Learned estimates of DFT results for materials that may not exist (not calculations):

Ga$_{2}$W$_{3}$ (P4/mbm) by ML-r2SCAN → E$_{coh}$ per atom 5.78 eV per atom
VYB$_{4}$ (P2/c) by ML-r2SCAN → smallest intraband plasma frequency 1.52 eV
Cs$_{3}$B$_{6}$H$_{12}$Se$_{4}$Br (P6$_{3}$mc) by ML-r2SCAN → largest frequency gap in the phonon band structure 1301 1/cm
Al$_{3}$NbSc$_{2}$ (P6$_{3}$/mmc) by ML-r2SCAN → daylight transmission at 10 nm thickness 21.8 %
Hf$_{3}$Sc (Cmcm) by ML-r2SCAN → reflectance at a wavelength of 550 nm 55.8 %
Pd$_{5}$KAs$_{3}$ (Cmcm) by ML-r2SCAN → ρ·λ 26.6 ×10⁻¹⁶ Ω m²
Ba2LaNd3Hf2As8 (P63/mmc) by ML-r2SCAN+rVV10 → ε$_{2}$^inter(1.25 eV) 10.7
In$_{3}$As$_{2}$P (P6$_{3}$mc) by ML-r2SCAN shifted to the HSE06 gap → refractive index along the c axis at 589 nm 3.64
HfLiTlSe$_{3}$ (Cmcm) by ML-r2SCAN → A^U 1.23
RhTe$_{2}$ (R$\bar{3}$m) by ML-r2SCAN+rVV10 → Debye temperature (Θ$_{D}$) 163 K
Cs5SiP3 (Pnma) by ML-r2SCAN+rVV10 → Young's modulus E 22.5 GPa
Y$_{4}$SrSi$_{3}$O$_{13}$ (P6$_{3}$) by ML-r2SCAN → heat capacity per unit mass at constant volume and 298 K 0.509 kJ/(kg K)